NbIrZn2 (No. 59) by ML-r²SCAN → plasma frequency ωp 3.2 eV
YNiGa2Al2 (No. 137) by ML-r²SCAN → plasma frequency ωp 4.6 eV
Ga3MnCo2 (P4/mmm) by ML-r²SCAN → plasma frequency ωp 3.9 eV
HoCoAl2 (No. 63) by ML-r²SCAN → plasma frequency ωp 3.8 eV
La8Au2Zn (No. 12) by ML-r²SCAN → plasma frequency ωp 2.4 eV
Ti2Fe3Mn (No. 12) by ML-r²SCAN → plasma frequency ωp 3.0 eV
BaRh2Nb9 (No. 160) by ML-r²SCAN → plasma frequency ωp 2.8 eV
Ba3Hg8Sn3 (No. 12) by ML-r²SCAN → plasma frequency ωp 3.0 eV